A machine-learned model estimated all of the following values to approximate the stated functional; they are not calculations or measurements. Some random noise has been added.

For the film-substrate work of separation (including relaxation, with the impurity remaining on the surface where it is more stable) of an overlayer of Ta(110) on HfC(001) (rock salt structure) with a sheet density of 1.3e15 Mg atoms per cm² at the buried interface (remark: not checked against measurements), estimated DFT (r2SCAN) yields 1.75 J/m2.
Using estimated hybrid DFT (HSE06), we find that the E_bind for neutral pair from neutral constituents (positive means attraction) for S on N's site next to Zn on B's site in hexagonal BN is about 5.9 eV.
Note that the estimated r²SCAN+rVV10 impurity-modified work of separation for TiN(001) (rock salt structure) covered first with B at a dose of 5.6e14 cm^-2 and then with Au(111) (remark: this method has passed no lab check, and failed one on pairs that react) is 2.6 J/m2.
The short answer is that the estimated DFT (r2SCAN) bulk-to-interface transfer energy (dopant energy at the best interface site minus that in the semiconductor) for Se on the Si sublattice at the interface between Rh2P and SiGe(110) (remark: an idealized interface) is -2.0 eV.
Estimated relaxed work of separation (cost per unit area of detaching the film, with the impurity on the more favourable face) for Sn(100)/PdCoO2(01-12) (delafossite structure) with 7.7 atoms/nm² of F between film and substrate (remark: not checked against measurements) (estimated DFT (r2SCAN)): 0.9 J/m2.
Our estimated DFT (r2SCAN) estimate of the interface segregation energy for an extra Cr atom between lattice sites located at the SiGe(110)/Zr2Si (relaxed from COD 2310931) boundary (remark: an idealized interface) is about -1.8 eV.
Applied to an extra Cr atom between lattice sites at the interface between Lu and Si(111) (remark: an idealized interface), estimated DFT (r2SCAN) gives the dopant segregation energy (best interface site relative to the semiconductor interior, negative if the interface is preferred) as about -2.49 eV.
Result for the Na$_{i}$–Pd$_{Si}$ complex in Si-I, estimated hybrid DFT (HSE06) level, association energy (energy cost of separating the pair) for neutral defects: 1.6 eV.
Turning to In (body-centred tetragonal) on Ge(111) with substitutional Te on the Ge site at the interface (remark: an idealized interface), the estimated DFT (r2SCAN) segregation energy per dopant atom amounts to -2.11 eV.
Evaluating the neutral-pair binding energy (positive when the pair is more stable than its separate neutral parts) for an added Zr atom on top of the layer and Si on the Se sublattice on neighbouring sites in ML WSe2 with estimated hybrid DFT (HSE06) gives 2.1 eV.
In this work, the binding energy E_b (neutral defects, isolated defects minus complex) for Be on Ge's site next to Se on Ge's site in diamond-cubic Ge (Fd-3m) at the estimated hybrid DFT (HSE06) level is about 1.73 eV.
Estimated hybrid DFT (HSE06) puts the binding energy (positive if they attract) (between neutral defects) for Taᵢ–Oᵢ in CuAu-type InGaAs₂ (atomically ordered alloy) at 1.9 eV.
The binding energy E$_b$ for neutral defects (positive means attraction) obtained with estimated hybrid DFT (HSE06) for the N$_{i}$–Br$_{Si}$ center in diamond cubic Si (Fd-3m, #227) is 1.7 eV.
In the case of a Sc–As defect pair (Scᵢ–As_O) in θ-Al₂O₃, the binding energy of the complex for neutral defects (positive if bound) from estimated hybrid DFT (HSE06) is about 4.45 eV.
For reference, the estimated r²SCAN+rVV10 work of separation (relaxed separated slabs minus the joined interface, per unit area, with the impurity on its preferred side) for a film of Al(111) on Zr-ended ZrB2(0001) (aluminium diboride structure) with 4.9 Al atoms per square nanometre at the interface (remark: this method has passed no lab check, and failed one on pairs that react) is 2.7 J/m2.
Next is Sb on a host lattice site at the junction of HfB2 and Si(100) (remark: an idealized interface), where estimated DFT (r2SCAN) puts the best-site segregation energy (interface minus semiconductor interior) at -1.2 eV.
